ML-r2SCAN+rVV10 with HSE06 band edges gives a film of SrMg$_2$Bi$_2$(0001) [P$\bar{3}$m1] on CaMg$_2$As$_2$(0001) [P$\bar{3}$m1] a barrier height for holes going from SrMg$_2$Bi$_2$ to CaMg$_2$As$_2$ of 0.8 eV.
ML-r2SCAN+rVV10 with HSE06 band edges predicts that a film of K$_2$SiF$_6$(110) [Fm$\bar{3}$m] on La$_2$O$_2$Te(103) [I4/mmm] has a barrier height for holes going from K$_2$SiF$_6$ to La$_2$O$_2$Te of -6.6 eV.
ML-r2SCAN+rVV10 with HSE06 band edges gives a film of BaF$_2$(111) [Fm$\bar{3}$m] on Ta$_3$N$_5$(001) [Cmcm] a barrier height for holes going from BaF$_2$ to Ta$_3$N$_5$ of -4.6 eV.
ML-r2SCAN+rVV10 with HSE06 band edges gives P-3m1 Ho2O2Se(0001) on P-3m1 TiS2(0001) (remark: 4f levels left out) a barrier height for holes going from Ho$_2$O$_2$Se to TiS$_2$ of 0.3 eV.
ML-r2SCAN+rVV10 with HSE06 band edges predicts that R-3m RbTbS2(10-14) on Fm-3m CaO(100) (remark: 4f levels left out) has a barrier height for holes going from RbTbS$_2$ to CaO of 0.9 eV.
ML-r2SCAN+rVV10 with HSE06 band edges gives a film of HfSe$_3$(001) [P2$_1$/m] on Ca$_3$WO$_6$(001) [P2$_1$/c] a barrier height for holes going from HfSe$_3$ to Ca$_3$WO$_6$ of 0.9 eV.
ML-r2SCAN+rVV10 with HSE06 band edges predicts that a film of BiFeO$_3$(11$\bar{2}$0) [R3c] on WSe$_2$(0001) [P6$_3$/mmc] has a barrier height for holes going from BiFeO$_3$ to WSe$_2$ of -1.8 eV.
ML-r2SCAN+rVV10 with HSE06 band edges gives Pm-3m SrZrO3(110) on P63/mmc MoTe2(0001), fit 2 a barrier height for holes going from SrZrO$_3$ to MoTe$_2$ of -1.9 eV.
ML-r2SCAN+rVV10 with HSE06 band edges gives a film of Ga$_2$O$_3$(100) [C2/m] on GeSb$_2$Te$_4$(0001) [R$\bar{3}$m] a barrier height for holes going from Ga$_2$O$_3$ to GeSb$_2$Te$_4$ of -3.2 eV.
ML-r2SCAN+rVV10 with HSE06 band edges predicts that a film of Zr$_3$GeO$_8$(001) [I$\bar{4}$2m] on LiCl(100) [Fm$\bar{3}$m] has a barrier height for holes going from Zr$_3$GeO$_8$ to LiCl of -0.4 eV.
ML-r2SCAN+rVV10 with HSE06 band edges predicts that a film of Ba$_2$ZnN$_2$(110) [I4/mmm] on PtS(112) [P4$_2$/mmc], lattice match 2 has a barrier height for holes going from Ba$_2$ZnN$_2$ to PtS of -0.1 eV.
ML-r2SCAN+rVV10 with HSE06 band edges gives P63/mmc BN(0001) on P42/mnm SnO2(100) a barrier height for holes going from BN to SnO$_2$ of 2.3 eV.
ML-r2SCAN+rVV10 with HSE06 band edges gives a film of Cu$_2$HgGeS$_4$(001) [I$\bar{4}$2m] on V$_2$MoO$_8$(010) [Cmm2] a barrier height for holes going from Cu$_2$HgGeS$_4$ to V$_2$MoO$_8$ of 1.4 eV.
ML-r2SCAN+rVV10 with HSE06 band edges predicts that a film of ZnS(100) [F$\bar{4}$3m] on SiO$_2$(10$\bar{1}$1) [P3$_2$21], lattice match 2 has a barrier height for holes going from ZnS to SiO$_2$ of 2.5 eV.
ML-r2SCAN+rVV10 with HSE06 band edges predicts that a film of As$_2$Te$_3$(001) [C2/m] on NaCl(100) [Fm$\bar{3}$m] has a barrier height for holes going from As$_2$Te$_3$ to NaCl of 2.9 eV.
ML-r2SCAN+rVV10 with HSE06 band edges predicts that a film of CoSb$_3$(110) [Im$\bar{3}$] on ZnS(110) [F$\bar{4}$3m], lattice match 3 has a barrier height for holes going from CoSb$_3$ to ZnS of 1.8 eV.
ML-r2SCAN+rVV10 with HSE06 band edges gives I4/mcm TlInSe2(100) on Fd-3m Si(110), fit 4 a barrier height for holes going from TlInSe$_2$ to Si of -0.3 eV.
ML-r2SCAN+rVV10 with HSE06 band edges predicts that Pbca HfO2(010) on Fd-3m Sc2Ti2O7(100) has a barrier height for holes going from HfO$_2$ to Sc$_2$Ti$_2$O$_7$ of -0.3 eV.
ML-r2SCAN+rVV10 with HSE06 band edges gives a film of CdS(10$\bar{1}$0) [P6$_3$mc] on Lu$_2$O$_3$(100) [Ia$\bar{3}$] a barrier height for holes going from CdS to Lu$_2$O$_3$ of 1.1 eV.
ML-r2SCAN+rVV10 with HSE06 band edges gives a film of Sr$_3$SiO$_5$(101) [P4/ncc] on Bi$_2$TeO$_6$(010) [Cmce] a barrier height for holes going from Sr$_3$SiO$_5$ to Bi$_2$TeO$_6$ of 0.5 eV.
ML-r2SCAN+rVV10 with HSE06 band edges predicts that Fm-3m PbS(100) on Fm-3m Li2Te(110) has a barrier height for holes going from PbS to Li$_2$Te of 0.6 eV.
ML-r2SCAN+rVV10 with HSE06 band edges predicts that a film of In$_2$Ge$_2$O$_7$(010) [C2/m] on CuGaSe$_2$(110) [I$\bar{4}$2d] has a barrier height for holes going from In$_2$Ge$_2$O$_7$ to CuGaSe$_2$ of -2.9 eV.
ML-r2SCAN+rVV10 with HSE06 band edges predicts that K₂PtCl₆ (110) with a ZnSnP₂ (110) overlayer has a barrier height for holes going from ZnSnP$_2$ to K$_2$PtCl$_6$ of 2.0 eV.
ML-r2SCAN+rVV10 with HSE06 band edges gives a film of ScAlN$_2$(010) [Pmc2$_1$] [wurtzite (10-10)] on AlSb(110) [F$\bar{4}$3m] a barrier height for holes going from ScAlN$_2$ to AlSb of -2.0 eV.